Machine-learning estimates, not calculations

At the ML-HSE06 level, the B_Si-F_Si complex in silicon shows a binding energy of the +1 complex of 1.28 eV.
According to ML-HSE06, arsenic at a gallium site paired with a Ge_Ga substitution in beta-Ga2O3 has a binding energy of the +3 complex of -0.66 eV.
At the ML-HSE06 level, Ga at an interstitial site directly beside F on the N sublattice in wurtzite GaN (space group P63mc) shows a stabilization energy of the pair in F_N(0) + Ga_i(+1) + e⁻ → F_N–Ga_i(0) of 1.93 eV.
According to ML-HSE06, Zr in interstitial configuration [+4] in WS2 (bulk 2H) has a migration barrier of 1.46 eV.
According to ML-HSE06, K on Mo's site next to S on Mo's site in bulk 2H-MoS2 has a binding energy of the complex formed via K_Mo(0) + S_Mo(0) → K_Mo–S_Mo(0) of 1.64 eV.
According to ML-estimated HSE06, Ag on the Al site next to Ca at an Al site in wurtzite AlN (space group P63mc) (remark: shallow levels aren't counted) has a -1/-2 transition level relative to the CBM (downward) of 3.83 eV.
At the estimated HSE06 level, As at a site normally held by O in the first coordination shell of substitutional Li on the Hf site in monoclinic HfO2 shows a binding energy (positive if they attract) (As_O(+1) + Li_Hf(-3) → As_O–Li_Hf(-2)) of 2.16 eV.
At the ML-predicted HSE06 level, calcium substituting for tin beside aluminum replacing a tin atom in rutile SnO2 (space group P42/mnm) (remark: shallow levels aren't counted) shows a thermodynamic charge transition level (-2/-3) from the valence band of 2.13 eV.
According to ML-HSE06, an empty O lattice site adjacent to one Fe atom in place of a host Hf atom in HfZrO4 (space group Pc) (an ordered alloy) has an energy released by the reaction Fe_Hf(-2) + v_O(-1) → Fe_Hf–v_O(-3) of 0.69 eV.
According to ML-estimated HSE06, N on interstitial sites in charge state -1 in YOF (space group R-3m) (rhombohedral) has a migration barrier of 1.52 eV.
At the ML-estimated HSE06 level, the nearest-neighbour configuration of a single N interstitial and the Si_C substitutional defect in diamond shows a binding energy (positive if they attract) (between neutral defects) of 0.29 eV.
According to ML-predicted HSE06, one Cd atom in place of a host B atom and the B_N substitutional defect side by side in h-BN (space group P63/mmc) (remark: shallow levels aren't counted) has a ε(+2/+1) referenced to the valence band edge of 1.12 eV.